Machine-learning estimates, not calculations

magnesium monoxide, Te–F defect pair (Te_O–F_O); surrogate HSE06 hybrid DFT; binding energy of the complex (neutral defects, isolated defects minus complex) 0.36 eV
germanium, interstitial Mn diffusion, q=0; ML-predicted HSE06 hybrid DFT; migration barrier 0.31 eV
aluminium nitride, migration of the Sr_Al–Vac_Al pair, q=-4; ML-r2SCAN meta-GGA; migration barrier 2.92 eV
monoclinic hafnium zirconate (Pc, monoclinic), Li–Ge defect pair (Li_i–Ge_Hf), ordered mixed crystal; surrogate HSE06 hybrid DFT (remark: shallow levels aren't counted); (+/-) charge transition level above the VBM 4.05 eV
monoclinic HfO2 (P21/c), Si on Hf's site next to interstitial C; estimated HSE06 hybrid DFT (remark: shallow levels aren't counted); (2+/+) charge transition level below the CBM 2.42 eV
orthorhombic disilicon dinitride oxide (Cmc21, orthorhombic), Fe–Cu defect pair (Fe_i–Cu_Si); ML-HSE06 hybrid DFT; binding energy of the complex (neutral defects, isolated defects minus complex) 4.58 eV
cubic yttrium sesquioxide (Ia-3, cubic), interstitial Bi diffusion, bixbyite, q=-1; surrogate HSE06 hybrid DFT; migration barrier 1.27 eV
cubic scandium sesquioxide (Ia-3, cubic), interstitial Nb diffusion, bixbyite, q=+2; ML-estimated r2SCAN meta-GGA; migration barrier 2.25 eV
gallium mononitride, Ga–Mo defect pair (Ga_i–Mo_Ga); ML-HSE06 hybrid DFT; binding energy of the complex (neutral defects, isolated defects minus complex) 1.96 eV
4H-carborundum, vanadium-for-Si substitution adjacent to a Ga-for-Si substitution; surrogate HSE06 hybrid DFT; binding energy of the complex ((Ga_Si-vanadium_Si)× from Ga_Si′ + vanadium_Si•, isolated defects minus complex) 0.61 eV
corundum (aluminum(III) oxide), Ni–Sr defect pair (Ni_i–Sr_Al); ML-predicted HSE06 hybrid DFT; binding energy of the complex (Fermi level in the middle of the gap, isolated defects minus complex) 0.73 eV
fluorite calcium difluoride, Ta–P defect pair (Ta_Ca–P_Ca); ML-predicted HSE06 hybrid DFT (remark: shallow levels aren't counted); (3-/4-) charge transition level above the VBM 9.03 eV
h-boron nitride, Mn–Be defect pair (Mn_B–Be_B); ML-estimated HSE06 hybrid DFT; binding energy of the complex ((Be_B-Mn_B)• from Be_B× + Mn_B•, isolated defects minus complex) 2.12 eV
monoclinic ZrO2 (P21/c), interstitial Cr next to interstitial N; ML-estimated HSE06 hybrid DFT (remark: shallow levels aren't counted); (6+/5+) charge transition level above the VBM 0.55 eV
zinc-blende GaAs (F-43m), P on As's site next to a vacancy of Ga; ML-predicted HSE06 hybrid DFT; binding energy of the complex (Fermi level at the valence band maximum, isolated defects minus complex) 0.24 eV
ZnO (P63mc), Ti migration by the interstitial mechanism, wurtzite, charge +2; surrogate HSE06 hybrid DFT; migration barrier 1.25 eV
2H-moly disulfide, Ge–Ca defect pair (Ge_Mo–Ca_Mo); ML-HSE06 hybrid DFT; binding energy of the complex ((Ca_Mo-Ge_Mo)′ from Ca_Mo′ + Ge_Mo×, isolated defects minus complex) 0.74 eV
alpha-quartz silicon(IV) oxide, K–F defect pair (K_i–F_i); ML-predicted HSE06 hybrid DFT (remark: shallow levels aren't counted); (0/2-) charge transition level above the VBM 7.41 eV
InGaZnO4 (P2/m), Ca on Zn's site next to Li on Zn's site, an ordered alloy; surrogate HSE06 hybrid DFT; binding energy of the complex ((Ca_Zn-Li_Zn)× from Ca_Zn× + Li_Zn×, isolated defects minus complex) 0.19 eV
zinc-blende CdTe (F-43m), In on Cd's site next to Mg on Cd's site; ML-estimated HSE06 hybrid DFT; binding energy of the complex (Fermi level in the middle of the gap, isolated defects minus complex) 0.04 eV
β-gallium sesquioxide (C2/m, monoclinic), F–Fe defect pair (F_i–Fe_Ga); ML-estimated HSE06 hybrid DFT; binding energy of the complex (Fermi level at the host's own trapped hole's level, isolated defects minus complex) -0.03 eV
cubic diindium trioxide, Sn–Be defect pair (Sn_In–Be_In); ML-HSE06 hybrid DFT; binding energy of the complex ((Be_In-Sn_In)× from Be_In′ + Sn_In•, isolated defects minus complex) 0.43 eV
AlAs (F-43m), Au migration by the interstitial mechanism, zinc-blende, charge -1; ML-estimated r2SCAN meta-GGA; migration barrier 0.66 eV
rhombohedral lanthanum aluminium oxide, Hf–Ge defect pair (Hf_Al–Ge_Al); estimated HSE06 hybrid DFT; binding energy of the complex ((Ge_Al-Hf_Al)× from Ge_Al× + Hf_Al• + e⁻, isolated defects minus complex) 0.23 eV